Q: What does ML-DFT-r2SCAN give for ScTi3Fe8 in R3m?
A: The α_V/3 at 300 K is 9.1 ppm/K.

Q: What does ML-r2SCAN+rVV10 give for a-(HfO2)0.788(Al2O3)0.133(Lu2O3)0.048(Ta2O5)0.03 (remark: a learned potential made the glass)?
A: The energy of formation is -3.61 eV per atom.

Q: What does ML-DFT-HSE06 give for Al2Ga2Ge3Os4 in P-4c2, tetragonal?
A: The high-frequency dielectric constant ε_∞ is 17.5.

Task: estimate the ML-r2SCAN+rVV10 result for FrTlGeSeS2 in C2/m.
Answer: hole mass 1.23 m₀